Estimates, from a fitted model

For each compound: ML-estimated photoelectric threshold [eV]; ML-estimated Debye temperature [kelvins]; ML-estimated formation enthalpy [eV per atom]
CH6NGeCl3 7.3 213 -0.51
Si3Sb4 5.0 232 0.06
Rb3Sb5Se6S4 4.9 158 -0.61
ZrS1.4Se0.6 6.6 254 -1.7
CaFeSF 4.9 363 -2.3
ZrS0.71Se1.29 6.4 233 -1.6
Cs3N 2.5 86.5 -0.11
ferric sulfide 5.9 376 -0.54